# Values estimated by a neural network for real and hypothetical materials (not simulated directly)

According to ML-r²SCAN and HSE06, monoclinic MnRaS3 (space group Cc, No. 9) has a vibrational frequency with the highest IR intensity of 279 cm⁻¹.
According to ML-r2SCAN, rhombohedral Li3SI (space group R3, No. 146) has a vibrational frequency with the highest IR intensity of 313 cm⁻¹.
According to ML-r²SCAN and HSE06, Gd3MnAlS7 (space group P63) has a vibrational frequency with the highest IR intensity of 229 cm⁻¹.
At the ML-r2SCAN level, tetragonal holmium orthophosphate (HoPO4) (space group I41/amd, No. 141) shows a vibrational frequency with the highest IR intensity of 1008 cm⁻¹.
According to ML-r²SCAN+U+rVV10 and HSE06, triclinic Pd2NiSe8S4O18F18 (space group P-1, No. 2) has a vibrational frequency with the highest IR intensity of 922 cm⁻¹.
At the ML-r²SCAN+U+rVV10 and HSE06 level, triclinic CaSb2Se2O4Br12 (space group P-1, No. 2) shows a vibrational frequency with the highest IR intensity of 703 cm⁻¹.
According to ML-r2SCAN, monoclinic Mg2Sb2O7 (space group C2/m, No. 12) has a vibrational frequency with the highest IR intensity of 670 cm⁻¹.
At the ML-r2SCAN level, triclinic BGGS (BaGa2GeS6) (space group P1, No. 1) shows a vibrational frequency with the highest IR intensity of 342 cm⁻¹.
At the ML-r²SCAN+rVV10 and r²SCAN level, CaY2Te4 (space group Pnma) shows a vibrational frequency with the highest IR intensity of 145 cm⁻¹.
According to ML-r²SCAN+rVV10 and r²SCAN, trigonal Mo3Se4S2 (space group P3m1, No. 156) has a vibrational frequency with the highest IR intensity of 308 cm⁻¹.
At the ML-r²SCAN+rVV10 and r²SCAN level, Cs2PtTe2 (space group Immm) shows a vibrational frequency with the highest IR intensity of 157 cm⁻¹.
At the ML-r²SCAN+rVV10 and r²SCAN level, triclinic Ga2Mg2Se3Te2 (space group P-1, No. 2) shows a vibrational frequency with the highest IR intensity of 219 cm⁻¹.